A fitted model's guesses for real and hypothetical materials (not calculations).

crystal	space group	system	functional	remark	result
Ba3Ca gate on amorphous HfO2, with 4.5 interfacial O atoms per nm²	-	-	ML-r2SCAN	a learned potential made the glass	work of separation W_sep without relaxation 2.93 J/m^2
Dy2Ni3BiPt2O11	P312	at 300 K	ML-r2SCAN+U	-	κ_lat without phonon-isotope scattering 4.2 W/(m·K)
BaCu2(TeO3)2Cl2	P21	-	ML-r2SCAN	-	predicted VBM–CBM gap 1.36 eV
In0.25Al0.625Ga0.125As/Al0.8125Ga0.1875As0.6875Sb0.3125 heterojunction on a (001) GaAs substrate	-	-	ML-HSE06 + SOC	this method failed a lab check	conduction-band edge of Al0.8125Ga0.1875As0.6875Sb0.3125 above that of In0.25Al0.625Ga0.125As -0.12 eV
a-B2O3-SiO2-Al2O3-ZrO2 (molar ratio 28.2:49.3:12.7:9.9)	-	-	ML-r2SCAN+rVV10	a learned potential made the glass	energy of formation -2.87 eV/atom
rhombohedral ZnSnF6(01-12) on top of hexagonal Zr(0001), lattice match 3	-	-	ML-r2SCAN+rVV10	this method failed a lab check	interfacial work of separation 4.40 J/m^2
trigonal MgBr2(0001) on top of cubic AgCl(110)	-	-	ML-r2SCAN+rVV10	this method failed a lab check	interfacial work of separation 0.25 J/m^2
amorphous Tm64Si36 oxynitride with 22% N	-	-	an ML model of a learned potential	-	density 5.05 g cm⁻³
TiV3	P4/nmm	(110) surface	ML-RPBE	-	Ead of N using RPBE -2.69 eV
Re4Cu3	I4/mmm	-	ML-r2SCAN, quasi-harmonic to first order	-	αV/3 at room temperature (r2SCAN) 7.7 ppm/K
Pm-3m TbMg(100) on Ia-3 La2O3(110)	-	-	ML-r2SCAN+rVV10 with HSE06 band edges	this method failed a lab check; 4f levels left out	Ec − EF at the interface 0.58 eV
a-In15.3Zn13.3Sn11.7O59.7	-	-	ML-r2SCAN+rVV10	a learned potential made the glass	Young's modulus 111 GPa
LaGa5CuIr2Rh4	I-4m2	-	ML-r2SCAN	-	shear modulus 69 GPa
Pb(001) on LaAlO3(11−20)	-	-	ML-r2SCAN+rVV10 with HSE06 band edges	-	Ec − EF at the interface 1.46 eV
a-NiCN (atomic ratio Ni:C:N = 62:29:9, 2.439 g/cc)	-	-	ML-r2SCAN	a learned potential made the glass	DC dielectric constant 15.6
monolayer SnSe2 on Cu(100)	-	-	ML-r2SCAN+rVV10 with HSE06 band edges	this method failed a lab check	Ec − EF at the interface 0.14 eV